Properties predicted by machine learning for known or invented materials (not first-principles results):

When a (010) slab of C10H8N4O2 in No. 14 is calculated with ML-r2SCAN+rVV10, the surface energy is 0.17 J/m².
When 1L MoSi2N4 contacted by Ru (0001) is calculated with ML-r2SCAN+rVV10, the unrelaxed work of separation is 0.50 J/m².